# Surrogate-model predictions for materials that may not exist (not calculations)

Compound & Space group & Method & Cohesion energy calculated with SO coupling [eV per atom] \\
\hline
Zr5Ru2Sb & I4/mcm & ML-DFT (r2SCAN) & 5.89 \\
TlZnNaF6 & Imma & ML-DFT (r2SCAN) & 3.40 \\
SrGeCu2 & P1 & ML-DFT (r2SCAN) & 3.64 \\
La9Mg3Sc4In12Au4 & I4/mmm & ML-DFT (r2SCAN) & 3.72 \\